Estimated by a model fitted to DFT

Task: estimate the ML-predicted r2SCAN+rVV10 result for M'-GdTaO₄(001) covered by cubic HoTl(110) (remark: this method failed a lab check: work of separation).
Answer: ideal work of separation (W_sep) 1.59 J/m²